# Machine-learning estimates for known or invented materials (not simulated directly)

Within ML-r2SCAN, a neutral missing Mn atom (VMn) in MnSbTe in P213 (Mn-rich) is found to have an energy of formation of 0.96 eV.

A neutral missing La atom (VLa) in La3RhPt in P21/m (La-rich) was studied in ML-r2SCAN, where its energy of formation equals 1.98 eV.